# Values estimated by a neural network for materials that may not exist (not simulated directly)

With ML-r2SCAN+rVV10 with HSE06 band edges, we obtain for P42/mnm TiO2(110) on top of P-4m2 InGaSb2(100) [zincblende (110)], coincidence cell 2 a valence-band edge of TiO2 above that of InGaSb2 of -2.9 eV.

With ML-r2SCAN+rVV10 with HSE06 band edges, we obtain for R3c ZnSnO3(11-20) on top of F-43m DyNiSb(110) (remark: 4f levels left out) a valence-band edge of ZnSnO3 above that of DyNiSb of -3.0 eV.

With ML-r2SCAN+rVV10 with HSE06 band edges, we obtain for F-43m CdTe(110) on Pnma GdScO3(110) (remark: 4f levels left out) a valence-band edge of CdTe above that of GdScO3 of 1.9 eV.

With ML-r2SCAN+rVV10 with HSE06 band edges, we obtain for Pnma BaSi2O5(100) on top of P-6m2 InSe(0001) a valence-band edge of BaSi2O5 above that of InSe of -0.5 eV.

Calculations on P63/mmc TlInS2(10-12) on top of Fm-3m CaF2(110) with ML-r2SCAN+rVV10 with HSE06 band edges yield a valence-band edge of TlInS2 above that of CaF2 of 4.5 eV.

With ML-r2SCAN+rVV10 with HSE06 band edges, we obtain for P63mc CdS(10-10) on top of R-3m Ba3Nb2O8(0001) a valence-band edge of CdS above that of Ba3Nb2O8 of 1.3 eV.

Calculations on P21/c ZrO2(11-1) on top of R-3 SbI3(0001) with ML-r2SCAN+rVV10 with HSE06 band edges yield a valence-band edge of ZrO2 above that of SbI3 of -1.4 eV.

Calculations on F-43m GaP(100) on top of F-43m InP(100), coincidence cell 2 with ML-r2SCAN+rVV10 with HSE06 band edges yield a valence-band edge of GaP above that of InP of 0.0 eV.

Calculations on P-3m1 Ge2Sb2Te5(0001) on top of P21/c LaTaO4(100) with ML-r2SCAN+rVV10 with HSE06 band edges yield a valence-band edge of Ge2Sb2Te5 above that of LaTaO4 of 2.4 eV.

Calculations on I-42d CuAlSe2(101) on R-3m BaGeF6(11-20) with ML-r2SCAN+rVV10 with HSE06 band edges yield a valence-band edge of CuAlSe2 above that of BaGeF6 of 5.8 eV.

Calculations on R-3m CdCl2(0001) on Pca21 ZrO2(100) with ML-r2SCAN+rVV10 with HSE06 band edges yield a valence-band edge of CdCl2 above that of ZrO2 of -0.5 eV.

With ML-r2SCAN+rVV10 with HSE06 band edges, we obtain for Fm-3m NaCl(100) on top of P21 HfZrO4(001) [ferroelectric hafnia (100)] a valence-band edge of NaCl above that of HfZrO4 of -0.3 eV.

Calculations on P2/c MgWO4(110) on top of F-43m InP(100), coincidence cell 2 with ML-r2SCAN+rVV10 with HSE06 band edges yield a valence-band edge of MgWO4 above that of InP of -3.7 eV.

With ML-r2SCAN+rVV10 with HSE06 band edges, we obtain for Fm-3m BaSe(100) on top of Fm-3m Ar(110) a valence-band edge of BaSe above that of Ar of 6.3 eV.

Calculations on I4/mmm SnF4(001) on top of P42/m PdS(100) with ML-r2SCAN+rVV10 with HSE06 band edges yield a valence-band edge of SnF4 above that of PdS of -4.7 eV.

With ML-r2SCAN+rVV10 with HSE06 band edges, we obtain for P212121 GeF2(100) on top of I4/mmm Bi2O2Se(103) a valence-band edge of GeF2 above that of Bi2O2Se of -0.9 eV.

With ML-r2SCAN+rVV10 with HSE06 band edges, we obtain for Imma Zn2SnO4(100) [spinel (110)] on top of I41/a NbO2(100) a valence-band edge of Zn2SnO4 above that of NbO2 of -2.0 eV.

With ML-r2SCAN+rVV10 with HSE06 band edges, we obtain for Pmc21 InGaN2(010) [wurtzite (10-10)] on top of P21 Te2O5(100), coincidence cell 3 a valence-band edge of InGaN2 above that of Te2O5 of 1.3 eV.

With ML-r2SCAN+rVV10 with HSE06 band edges, we obtain for P63mc CdSe(0001)A on top of Pnnm RuAs2(101) a valence-band edge of CdSe above that of RuAs2 of -0.8 eV.

With ML-r2SCAN+rVV10 with HSE06 band edges, we obtain for F-43m ZnSe(111)A on top of R-3 ZnTiO3(0001) a valence-band edge of ZnSe above that of ZnTiO3 of 2.3 eV.

Calculations on P-31m InSiTe3(0001) on top of Fm-3m KH(110) with ML-r2SCAN+rVV10 with HSE06 band edges yield a valence-band edge of InSiTe3 above that of KH of -0.1 eV.

With ML-r2SCAN+rVV10 with HSE06 band edges, we obtain for P4/nmm LaCuOSe(101) on top of I-42m Zr3GeO8(001) a valence-band edge of LaCuOSe above that of Zr3GeO8 of 3.6 eV.

With ML-r2SCAN+rVV10 with HSE06 band edges, we obtain for Ia-3 Y2O3(110) on top of P4/nmm PrOI(001) (remark: 4f levels left out) a valence-band edge of Y2O3 above that of PrOI of 0.9 eV.

With ML-r2SCAN+rVV10 with HSE06 band edges, we obtain for F-43m CdS(100) on top of Fddd Sc2S3(001) a valence-band edge of CdS above that of Sc2S3 of -0.2 eV.